Compound; Space group; Theory; Estimated bandgap [eV]
HfInAgS4; #74; ML-r2SCAN+rVV10; 0.94
NbAlSi22O48; #1; ML-r2SCAN+rVV10; 4.04
Al2ZrSi; Pnma; ML-PBEsol; 0.00
LaSnBiS5; #2; ML-r2SCAN+rVV10; 1.26